Approximate values: calculated results with some random noise added.

Going by approximate HSE06 + SOC, the VBO (first layer − the second layer) for In0.1875Al0.8125N/In0.0625Al0.1875Ga0.75N on GaN(0001) (remark: this method failed a lab check: barrier for holes) should be about -0.14 eV.
The entry for Ga in Ni at 450 K records the approximate r²SCAN grain boundary segregation free energy as -0.43 eV.
The approximate r²SCAN number for the interfacial segregation energy relative to bulk Si0.75Ge0.25 of the Si0.75Ge0.25/Si(110) heterostructure with an interfacial Ge or Si atom replaced by Sb (0.6 x 10^14 cm^-2) (remark: the alloy is an ordered stand-in) is about 0.03 eV.
For a BiOCl/WSeS van der Waals heterostructure, we find the approximate r2SCAN+rVV10 with HSE06 band edges CBO (top layer − the bottom layer) to be about -0.7 eV.
Property: minimum computed energy of the pair at 3.96 Å relative to the pair at its shortest separation (total charge 0); system: a Sr–vacancy defect pair (SrZr–VO) in monoclinic zirconium dioxide (#14); approximate r²SCAN value: 1.07 eV.
Using approximate HSE06, we find that the association energy (> 0 is attractive) for neutral defects for N on Ge's site next to Sb on Ge's site in diamond-cubic Ge (Fd-3m) is 1.4 eV.
For sample 4 of silicon contacted by amorphous Ti0.33Si0.67 with the Si atom at site 3 of plane 1 (adjacent to 1 Ti and 3 Si) replaced by Ga, the electron injection barrier shift at the approximate r2SCAN (Ansatz, on VASP's structure) level of theory is about 0.10 eV.
Method: approximate HSE06; property: metastable donor ionization energy (0/1+); structure: interstitial H next to interstitial H in rutile TiO2 (P42/mnm) (remark: sensitive to the host's soft mode); value: about -0.14 eV.
For an As–Bi defect pair (AsGe–BiGe) in diamond-cubic germanium (#227), we find the approximate HSE06 association energy (> 0 is attractive) for neutral defects to be 0.9 eV.
Based on approximate r2SCAN+rVV10, the W_sep for Pt2Si (112) (I4/mmm)/BaTiO3 (11-20) (R3m) (remark: this method failed a lab check: work of separation) is estimated at 1.15 J/m².
Our approximate r²SCAN estimate of the grain boundary segregation free energy for nickel containing dissolved boron at 500 kelvin is about -1.79 eV.
Checked the approximate r²SCAN migration barrier in all three dimensions for V_C-mediated As_C diffusion in diamond-cubic carbon (charge state -1) (remark: r2SCAN's barrier changed by -0.77 eV from the smaller supercell to the larger, so it may not be converged in the cell's size) and got 8.78 eV.
